Estimates for ideal, clean interfaces

rhombohedral perovskite-type LaAlO3(10−10)/Ba(110) interface by ML-estimated r2SCAN+rVV10 (remark: this method failed a lab check: a work of adhesion's change between two substrates) → work of interfacial separation per unit area 0.9 J m-2
Ta2Si(112) [I4/mcm] deposited on Ga(001) [Cmce] by ML-estimated r2SCAN+rVV10 → interface separation energy 3.3 J m-2
Os(10-11) [P63/mmc] deposited on Zr(10-11) [P63/mmc] by ML-estimated r2SCAN+rVV10 → interface separation energy 5.5 J m-2
ScSe(100) [Fm-3m] deposited on NaYS2(10-14) [R-3m] by ML-estimated r2SCAN+rVV10 (remark: this method failed a lab check: work of separation) → interface separation energy 1.2 J m-2